Within ML-r2SCAN+rVV10, a-AlYLaOxNy (Al:Y:La = 64:19:17, O:N = 42:58) (remark: a learned potential made the glass) is found to have a formation energy relative to the pure elements of -2.26 eV atom⁻¹.
a-SiBaCaAlOxNy (Si:Ba:Ca:Al = 34:29:20:17, O:N = 48:52) was studied in ML-r2SCAN+rVV10 (remark: a learned potential made the glass), where its formation energy relative to the pure elements equals -2.12 eV atom⁻¹.
Within ML-r2SCAN+rVV10, amorphous Nb68B14N18 at 2.652 g/cm³ (remark: a learned potential made the glass) is found to have a formation energy relative to the pure elements of -0.32 eV atom⁻¹.
a-As42Ge20Se14Te24 was studied in ML-r2SCAN+rVV10 (remark: a learned potential made the glass), where its formation energy relative to the pure elements equals 0.05 eV atom⁻¹.